Note: every value here is a machine-learned estimate of the named method's result; none was calculated or measured. Some random noise has been added.

In surrogate HSE06, the binding energy (positive if they attract) (between neutral defects) associated with a vacancy of Cu next to Mo on Cu's site in Cu2O (Pn-3m) is 2.0 eV.
Going by surrogate HSE06, the association energy (neutral defects, positive means attraction) for As on Zn's site next to Mo on Zn's site in zinc-blende ZnS (F-43m) should be about 2.2 eV.
Method: surrogate HSE06; property: binding energy (positive if they attract) (between neutral defects); structure: the N$_{As}$–Ba$_{Al}$ complex in zinc blende aluminum arsenide; value: 2.2 eV.
Checked the surrogate HSE06 binding energy (positive if they attract) (between neutral defects) for the Sc–Te complex (Sc$_\text{Zr}$–Te$_\text{O}$) in monoclinic ZrO$_{2}$ and got about 1.73 eV.
According to surrogate HSE06, the complex binding energy (neutral defects, positive if bound) for the Cd_Be-Mg_Be associate in bromellite (BeO) equals about 1.0 eV.
For reference, the surrogate HSE06 defect-defect binding energy for Hf on the Mo sublattice next to substitutional S on the Se site in 1L-MoSe<sub>2</sub> (remark: all defects neutral) is 0.5 eV.
Surrogate HSE06 predicts the binding energy for neutral defects (isolated defects minus complex) for a pair made of a substitutional Re impurity at the In site and a substitutional S impurity at the P site in ZB InP to be 0.0 eV.
Our surrogate HSE06 estimate of the association energy (energy released on pairing, with all species neutral) for a defect pair in 1L-MoS<sub>2</sub> with the V_S defect next to substitutional Zn on the Mo site is 2.44 eV.
Next is a defect pair of Co on the Ce site and Sb on the O site in ceria (CeO2), where surrogate HSE06 puts the binding energy (positive if they attract) (between neutral defects) at about 5.82 eV.
The surrogate HSE06 number for the pair binding energy (neutral defects, positive means attraction) of a vacancy of P next to Ag on In's site in zinc-blende InP (F-43m) is 1.8 eV.
When a nearest-neighbor As_{O}–Sc_{Sn} pair in cassiterite (SnO₂) is treated with surrogate HSE06, the complex binding energy (neutral defects, positive means attraction) is about 0.7 eV.
The surrogate HSE06 functional places the binding energy (positive if they attract) (between neutral defects) for F on As's site next to interstitial H in cubic BAs (F-43m) at about 3.3 eV.
The binding energy of the complex (neutral pair from neutral constituents, > 0 is attractive) obtained with surrogate HSE06 for Br on As's site next to Mo on Ga's site in zinc-blende GaAs (F-43m) is 0.28 eV.
